Approximate values from a learned model for possibly hypothetical materials

Formula; Functional; Remark; VBO (film − the substrate) [eV]
Fm-3m SrS(100) on P21/c ZrO2(11-1); ML-r2SCAN+rVV10 with HSE06 band edges; -; 1.88
C2/c CaGa4O7(100) on Pnma LaYO3(100); ML-r2SCAN+rVV10 with HSE06 band edges; -; -0.43
BaSiF6 (11-20) deposited on SiO2 (110) (I-42d); ML-r2SCAN+rVV10 with HSE06 band edges; -; -0.88
InSe (0001) (P-6m2) deposited on K3AuO (110); ML-r2SCAN+rVV10 with HSE06 band edges; -; -0.86
Ba2MgWO6 (111) deposited on Bi2Te2Se (0001); ML-r2SCAN+rVV10 with HSE06 band edges; -; -0.17
Na2O (111) deposited on V2O5 (001); ML-r2SCAN+rVV10 with HSE06 band edges; -; 1.56
BiOI (001) deposited on SiC (110) (F-43m), lattice match 3; ML-r2SCAN+rVV10 with HSE06 band edges; -; -0.83
Sm2O2S (0001) deposited on Ge (111), lattice match 2; ML-r2SCAN+rVV10 with HSE06 band edges; 4f levels left out; -2.54